{"formula": "interface of NaNbO3 with PbGe0.5Ti0.5O3 on SrTiO3(001)", "xc": "an ML model of a dielectric-dependent hybrid + spin-orbit coupling", "remark": "this method failed a lab check", "electron barrier from the first layer into the second [eV]": 0.80}
{"formula": "KNbO3/KTa0.25Nb0.75O3 on PbHfO3(001)", "xc": "an ML model of a dielectric-dependent hybrid + spin-orbit coupling", "remark": "this method failed a lab check", "electron barrier from the first layer into the second [eV]": 0.01}
{"formula": "interface of YScO3 with PbTi0.75Zr0.25O3 on Ba0.5Pb0.5TiO3(001)", "xc": "an ML model of a dielectric-dependent hybrid + spin-orbit coupling", "remark": "this method failed a lab check", "electron barrier from the first layer into the second [eV]": -3.20}
{"formula": "interface of Pb0.5Ba0.5SnO3 with LaLuO3 on Sr0.5Pb0.5Zr0.5Ti0.5O3(001)", "xc": "an ML model of a dielectric-dependent hybrid + spin-orbit coupling", "remark": "this method failed a lab check", "electron barrier from the first layer into the second [eV]": 3.92}
{"formula": "interface of KNb0.25Ta0.75O3 with NaSb0.25Nb0.75O3 on K0.5Na0.5NbO3(001)", "xc": "an ML model of a dielectric-dependent hybrid + spin-orbit coupling", "remark": "this method failed a lab check", "electron barrier from the first layer into the second [eV]": 0.00}
{"formula": "interface of SrHfO3 with SrSnO3 on Ba0.5Pb0.5SnO3(001)", "xc": "an ML model of a dielectric-dependent hybrid + spin-orbit coupling", "remark": "this method failed a lab check", "electron barrier from the first layer into the second [eV]": -2.44}
{"formula": "interface of PbTiO3 with LaAlO3 on PbTiO3(001)", "xc": "an ML model of a dielectric-dependent hybrid + spin-orbit coupling", "remark": "this method failed a lab check", "electron barrier from the first layer into the second [eV]": 1.90}
{"formula": "interface of BiSc0.25Al0.75O3 with CaSnO3 on SrTiO3(001)", "xc": "an ML model of a dielectric-dependent hybrid + spin-orbit coupling", "remark": "this method failed a lab check", "electron barrier from the first layer into the second [eV]": 0.65}
{"formula": "interface of Ag0.5K0.5TaO3 with AgNb0.75Ta0.25O3 on SrSnO3(001)", "xc": "an ML model of a dielectric-dependent hybrid + spin-orbit coupling", "remark": "this method failed a lab check", "electron barrier from the first layer into the second [eV]": -0.62}
{"formula": "KTa0.5Sb0.5O3/LaGa0.5Sc0.5O3 on SrTiO3(001)", "xc": "an ML model of a dielectric-dependent hybrid + spin-orbit coupling", "remark": "this method failed a lab check", "electron barrier from the first layer into the second [eV]": 1.79}
{"formula": "interface of β-In0.25Al0.75GaO3 with β-AlGaO3 on β-Al1.25Ga0.75O3(−201)", "xc": "an ML model of a dielectric-dependent hybrid + spin-orbit coupling", "remark": "this method failed a lab check", "electron barrier from the first layer into the second [eV]": 0.42}
{"formula": "interface of CaTi0.75Zr0.25O3 with LaAlO3 on SrTiO3(001)", "xc": "an ML model of a dielectric-dependent hybrid + spin-orbit coupling", "remark": "this method failed a lab check", "electron barrier from the first layer into the second [eV]": 1.41}
{"formula": "interface of SrGe0.75Zr0.25O3 with KTaO3 on SrTiO3(001)", "xc": "an ML model of a dielectric-dependent hybrid + spin-orbit coupling", "remark": "this method failed a lab check", "electron barrier from the first layer into the second [eV]": -1.12}
{"formula": "SrZrO3/SrHf0.25Ge0.75O3 on LaGaO3(001)", "xc": "an ML model of a dielectric-dependent hybrid + spin-orbit coupling", "remark": "this method failed a lab check", "electron barrier from the first layer into the second [eV]": -0.89}
{"formula": "interface of Ca0.5Sr0.5SnO3 with CaHfO3 on BiIn0.75Lu0.25O3(001)", "xc": "an ML model of a dielectric-dependent hybrid + spin-orbit coupling", "remark": "this method failed a lab check", "electron barrier from the first layer into the second [eV]": 2.50}
{"formula": "interface of Ag0.5K0.5NbO3 with KSb0.5Ta0.5O3 on PbHfO3(001)", "xc": "an ML model of a dielectric-dependent hybrid + spin-orbit coupling", "remark": "this method failed a lab check", "electron barrier from the first layer into the second [eV]": 1.08}
{"formula": "interface of KTaO3 with BiInO3 on BaSnO3(001)", "xc": "an ML model of a dielectric-dependent hybrid + spin-orbit coupling", "remark": "this method failed a lab check", "electron barrier from the first layer into the second [eV]": 0.51}
{"formula": "interface of KSb0.25Nb0.75O3 with Pb0.5Ba0.5SnO3 on SrTiO3(001)", "xc": "an ML model of a dielectric-dependent hybrid + spin-orbit coupling", "remark": "this method failed a lab check", "electron barrier from the first layer into the second [eV]": 0.41}
{"formula": "interface of BaTi0.25Hf0.75O3 with Pb0.5Ba0.5HfO3 on Ba0.5Pb0.5ZrO3(001)", "xc": "an ML model of a dielectric-dependent hybrid + spin-orbit coupling", "remark": "this method failed a lab check", "electron barrier from the first layer into the second [eV]": 0.61}
{"formula": "interface of LaY0.25Al0.75O3 with BaTiO3 on BaZr0.75Ti0.25O3(001)", "xc": "an ML model of a dielectric-dependent hybrid + spin-orbit coupling", "remark": "this method failed a lab check", "electron barrier from the first layer into the second [eV]": -2.69}
{"formula": "NaNbO3/SrZr0.75Sn0.25O3 on BaTiO3(001)", "xc": "an ML model of a dielectric-dependent hybrid + spin-orbit coupling", "remark": "this method failed a lab check", "electron barrier from the first layer into the second [eV]": 2.60}
{"formula": "interface of β-Ga2O3 with β-Ga0.5Al1.5O3 on β-Ga2O3(001)", "xc": "an ML model of a dielectric-dependent hybrid + spin-orbit coupling", "remark": "this method failed a lab check", "electron barrier from the first layer into the second [eV]": 1.26}
{"formula": "β-Al1.25In0.25Ga0.5O3/β-Al0.75Ga1.25O3 on β-AlGaO3(010)", "xc": "an ML model of a dielectric-dependent hybrid + spin-orbit coupling", "remark": "this method failed a lab check", "electron barrier from the first layer into the second [eV]": 0.09}
{"formula": "interface of β-Ga1.75Al0.25O3 with β-Al0.75In0.5Ga0.75O3 on β-Al0.5Ga1.5O3(001)", "xc": "an ML model of a dielectric-dependent hybrid + spin-orbit coupling", "remark": "this method failed a lab check", "electron barrier from the first layer into the second [eV]": -0.20}
{"formula": "interface of NaTaO3 with LaAlO3 on LaGaO3(001)", "xc": "an ML model of a dielectric-dependent hybrid + spin-orbit coupling", "remark": "this method failed a lab check", "electron barrier from the first layer into the second [eV]": 1.28}
{"formula": "La0.5Bi0.5ScO3/La0.5Y0.5ScO3 on KTaO3(001)", "xc": "an ML model of a dielectric-dependent hybrid + spin-orbit coupling", "remark": "this method failed a lab check", "electron barrier from the first layer into the second [eV]": 1.59}
{"formula": "interface of β-Al1.5In0.25Ga0.25O3 with β-Al0.75In0.5Ga0.75O3 on β-Al0.5Ga1.5O3(−201)", "xc": "an ML model of a dielectric-dependent hybrid + spin-orbit coupling", "remark": "this method failed a lab check", "electron barrier from the first layer into the second [eV]": -0.85}
{"formula": "interface of SrSn0.25Hf0.75O3 with BaTiO3 on Ba0.5Ca0.5GeO3(001)", "xc": "an ML model of a dielectric-dependent hybrid + spin-orbit coupling", "remark": "this method failed a lab check", "electron barrier from the first layer into the second [eV]": -2.64}
{"formula": "β-Al0.25In0.5Ga1.25O3/β-Al1.5Ga0.5O3 on β-Al0.75Ga1.25O3(001)", "xc": "an ML model of a dielectric-dependent hybrid + spin-orbit coupling", "remark": "this method failed a lab check", "electron barrier from the first layer into the second [eV]": 1.61}
{"formula": "Ba0.5Sr0.5Sn0.5Ti0.5O3/AgSbO3 on PbTiO3(001)", "xc": "an ML model of a dielectric-dependent hybrid + spin-orbit coupling", "remark": "this method failed a lab check", "electron barrier from the first layer into the second [eV]": -3.33}
{"formula": "interface of AgNbO3 with PbZrO3 on Ba0.5Sr0.5Hf0.75Ti0.25O3(001)", "xc": "an ML model of a dielectric-dependent hybrid + spin-orbit coupling", "remark": "this method failed a lab check", "electron barrier from the first layer into the second [eV]": 1.25}
{"formula": "interface of β-AlGa0.75In0.25O3 with β-Al1.5In0.25Ga0.25O3 on β-Al0.25Ga1.75O3(−201)", "xc": "an ML model of a dielectric-dependent hybrid + spin-orbit coupling", "remark": "this method failed a lab check", "electron barrier from the first layer into the second [eV]": 0.38}